Predictions of a model fitted to DFT for known or invented materials (not first-principles results)

| crystal | space group | case | method | remark | result |
|---|---|---|---|---|---|
| interface between Cu(001) and ZnTiO₃(0001) (ilmenite structure) | - | - | ML-r2SCAN+rVV10 | this method failed a lab check | interface separation energy 1.19 J/m² |
| rhombohedral Ba₃Al₂O₆ | R3, no. 146 | carriers: electrons | ML-HSE06 with spin-orbit coupling where it matters, over all directions | - | me* 0.47 m₀ |
| amorphous S₀.₅₂As₀.₂₇Ge₀.₂₁ | - | - | an ML model of a learned potential | - | ρ_mass 3.11 g cm⁻³ |
| Hf3AlN | Cmcm | - | ML-r2SCAN | - | B0 163 GPa |